Surrogate-model predictions for real and hypothetical materials

At the ML-r2SCAN level, the (011) surface of Ta2TiFe4CoSi2 (Pnma) shows a surface energy σ of 2.83 J/m2.

At the ML-r2SCAN level, the Au2Mg2Sc (001) surface (Pmmn) shows a surface energy σ of 1.00 J/m2.

According to ML-r2SCAN, the ClLi6O5P (110) surface (F-43m) has a surface energy σ of 0.64 J/m2.

At the ML-r²SCAN+rVV10 level, the (10-12) surface of KAgS (P63/mmc) shows a surface energy σ of 0.51 J/m2.

According to ML-r2SCAN, the TaTi2 (001) surface (Fmmm) has a surface energy σ of 2.14 J/m2.

At the ML-r²SCAN+rVV10 level, the (211) surface of Hg2GeSiP4 (I-42m) shows a surface energy σ of 0.71 J/m2.

According to ML-r²SCAN+rVV10, the BaNd2O5Zn (112) surface (I4/mcm) has a surface energy σ of 1.37 J/m2.

At the ML-r2SCAN level, the AlInO6Zn3 (10-14) surface (R3m) shows a surface energy σ of 1.32 J/m2.

At the ML-r²SCAN+rVV10 level, the Be2SSe (100) surface (Cmmm) shows a surface energy σ of 0.55 J/m2.

At the ML-r2SCAN level, the (100) surface of Co3Mg (Pmmm) shows a surface energy σ of 1.76 J/m2.

According to ML-r2SCAN, the Co6MnN3 (10-11) surface (P63) has a surface energy σ of 1.58 J/m2.

According to ML-r²SCAN+U+rVV10, the (001) surface of SrTi3O4 (C2/m) has a surface energy σ of 1.16 J/m2.